Neural-network predictions:

## CaRh2O4 in P-1, triclinic, at 300 K
ML-r2SCAN results
isotopically pure lattice thermal conductivity: 19 W/(m K)